OsBeSi in P3₁12 by ML-r2SCAN meta-GGA (remark: without LO-TO splitting) -> maximum zone-center phonon frequency (no LO-TO splitting) 635 cm^-1
Fm-3m NbN(100) on Pbcm CaNb2O4(010) by ML-r²SCAN+rVV10 with HSE06 band edges (remark: this method failed a lab check) -> Schottky barrier height for electrons 2.04 eV
(213̄4) PbPaBr₆ surface in R3̄ by ML-r²SCAN+rVV10 -> surface energy σ 0.23 J m-2
KBaMg₂GaS₁₃ in Pc by ML-r2SCAN meta-GGA (remark: without LO-TO splitting) -> maximum zone-center phonon frequency (no LO-TO splitting) 511 cm^-1
a-La₀.₆P₀.₄O₁.₉/InAlAs₂ interface by ML-r²SCAN with hybrid band edges (remark: a learned potential made the glass; this method failed a lab check) -> conduction band discontinuity ΔEc (positive if higher in La₀.₆P₀.₄O₁.₉) 2.75 eV
bcc Mo (110) contact on tetragonal CdSiAs₂ (110) by ML-r²SCAN+rVV10 with HSE06 band edges (remark: this method failed a lab check) -> Schottky barrier height for electrons 0.45 eV
AgScO₂ in P2/c by ML-r2SCAN meta-GGA -> hole effective mass 1.39 m_e
β-Al₀.₅In₀.₂₅Ga₁.₂₅O₃/β-Al₁.₂₅In₀.₅Ga₀.₂₅O₃ heterojunction, coherently strained to (010)-oriented β-AlGaO₃ by an ML model of a dielectric-dependent hybrid + SOC (remark: this method failed a lab check) -> conduction band discontinuity ΔEc (positive if higher in β-Al₁.₂₅In₀.₅Ga₀.₂₅O₃) 0.13 eV